# Machine-learning estimates

Formula  Symmetry  Functional  Result
C₁₁H₁₅ClN₂O₂  P2₁/m  ML-r2SCAN+U  elastic constant C13 10 GPa
Rb2Zr2GeSe6  C2/m  ML-r2SCAN+rVV10 shifted to the HSE06 gap  direct optical absorption onset E_onset at 10 μm⁻¹ 2.4 eV